Machine-learning estimates, not calculations

quartz (SiO2) (P3221), nearest-neighbor pair of a F interstitial and Y at a Si site by ML-estimated HSE06 → binding energy (positive if they attract) (Y_Si(+1) + F_i(+1) → Y_Si–F_i(+2)) 1.09 eV
ZrSiO4 (I41/amd), nearest-neighbor pair of titanium substituting for silicon and calcium at a silicon site by surrogate HSE06 → binding energy (positive if they attract) (Ca_Si(-2) + Ti_Si(-1) → Ca_Si–Ti_Si(-3)) -0.55 eV
monoclinic HfO2, substitutional Sc on the Hf site and one Mn atom in place of a host Hf atom side by side by surrogate HSE06 → binding energy when E_F lies at the host's own trapped hole's level 0.14 eV
germanium, nearest-neighbour pair of P occupying one Ge site and S substituting for Ge by ML-predicted HSE06 → binding energy when E_F lies at the conduction band's bottom 0.94 eV
θ-Al2O3 (C2/m), As_Al-Ga_O pair by estimated HSE06 → pair binding energy at total charge 0 2.14 eV
wurtzite AlN, 1NN complex of Mg substituting for Al with substitutional Ga on the N site by estimated HSE06 → charge-neutral pair binding energy 2.54 eV
InGaZnO4 (P2/m), substitutional Sn on the Zn sublattice beside Cd at a Zn site, an ordered alloy by ML-HSE06 → binding energy when E_F lies at the conduction band's bottom 0.05 eV
monoclinic ZrO2, single Fe atom replacing Zr and Y at a site normally held by Zr on neighbouring sites by ML-estimated HSE06 → energy lowering upon pairing, Fe_Zr(+1) + Y_Zr(-1) → Fe_Zr–Y_Zr(0) 0.42 eV
cubic diamond (C), Mg on C's site next to interstitial F by ML-HSE06 → binding energy (positive if they attract) (between neutral defects) 4.57 eV
zinc-blende ZnSe (F-43m), B on Zn's site next to a vacancy of Zn by ML-estimated HSE06 → equilibrium binding energy at the valence band's top 0.4 eV
beta-Si3N4, C_Si substitution next to Li substituting for Si by ML-predicted HSE06 → association energy for C_Si(0) + Li_Si(-1) → C_Si–Li_Si(-1) 1.35 eV
wurtzite ZnO (P63mc), Sr substituting for Zn adjacent to the N_O substitutional defect by estimated HSE06 → pair binding energy for a Fermi level at the valence band's top 0.37 eV
HfZrO4 (Pc), first-neighbour pair formed by Al substituting for Hf and a single Na atom replacing Hf, an ordered alloy by ML-HSE06 → neutral complex dissociation energy 1.41 eV
wurtzite GaN, complex of substitutional P on the N site and an extra Mn atom between lattice sites at nearest-neighbour separation by ML-HSE06 → binding energy for P_N(0) + Mn_i(+1) → P_N–Mn_i(+1) 0.38 eV
zinc-blende SiGe (F-43m), complex of Al at a Ge site and Re on the Si site, an ordered alloy by ML-HSE06 → binding energy, neutral complex from neutral partners 1.26 eV
zinc-blende GaAs (F-43m), Li_i interstitial beside silicon on the arsenic site by estimated HSE06 → binding energy when E_F lies at mid-gap 0.37 eV
silicon, nearest-neighbor pair of interstitial Si and a N interstitial by estimated HSE06 → binding energy of the complex formed via N_i(0) + Si_i(+1) → N_i–Si_i(+1) 3.5 eV
anatase TiO2, complex of the S_O substitutional defect and Zn at a site normally held by Ti at nearest-neighbour separation by ML-estimated HSE06 → energy gain upon S_O(+2) + Zn_Ti(-2) → S_O–Zn_Ti(0) 1.22 eV
zinc-blende ZnS, nearest-neighbour configuration of Cl occupying one S site and an interstitial N atom by estimated HSE06 → binding energy (positive if they attract) (Fermi level at the valence band's top) -0.59 eV
zinc-blende CdTe, Cl in place of one Te atom next to a N_i interstitial by estimated HSE06 → binding energy when E_F lies at the valence band's top 0.15 eV
rutile SnO2 (P4_2/mnm, No. 136), Sn interstitial neighboring the vanadium interstitial by ML-HSE → complex binding energy (Sn_i•• + vanadium_i•• → (Sn_i-vanadium_i)••••, energy released on pairing) -0.42 eV
β-Ga2O3, complex of carbon in place of one oxygen atom and an O_i interstitial by ML-predicted HSE06 → reaction energy gain for C_O(+2) + O_i(0) → C_O–O_i(+2) 3.58 eV
bulk 2H-WSe2, nearest-neighbor pair of a Si atom occupying a W site and Hf at a W site by surrogate HSE06 → binding energy with pair and constituents neutral 0.31 eV
3C-SiC (F-43m), nearest-neighbor pair of substitutional Sc on the C sublattice and H replacing a C atom by ML-predicted HSE06 → energy lowering upon pairing, H_C(-1) + Sc_C(0) → H_C–Sc_C(-1) 2.23 eV
hafnon, HfSiO4, nearest-neighbour pair of one Mo atom in place of a host Hf atom and the F_i defect by estimated HSE06 → binding energy (positive if they attract) (Fermi level at the conduction band's bottom) -0.89 eV
c-BN, Sr-on-B substitution and Fe on the B sublattice side by side by estimated HSE06 → defect-pair binding energy for Fe_B(0) + Sr_B(-1) → Fe_B–Sr_B(-1) 0.42 eV
MgO (Fm-3m), single H interstitial with the Hf_Mg substitutional defect as its nearest neighbour by estimated HSE06 → binding energy with pair and constituents neutral 3 eV
α-SnO (P4/nmm), F in place of one O atom paired with a Mn atom occupying a Sn site by ML-estimated HSE06 → binding energy (positive if they attract) (Fermi level at mid-gap) 0.13 eV
rhombohedral perovskite LaAlO3, Zn on La's site next to interstitial Li by estimated HSE06 → binding energy in the neutral charge state 5.54 eV
zinc-blende InP, Mg on In's site next to interstitial N by ML-estimated HSE06 → binding energy (positive if they attract) (Mg_In(-1) + N_i(+1) → Mg_In–N_i(0)) 0.89 eV
molybdenite (MoS2) (P63/mmc), Mn substituting for Mo as a nearest neighbour of the N_S substitutional defect by ML-estimated HSE06 → neutral binding energy 0.7 eV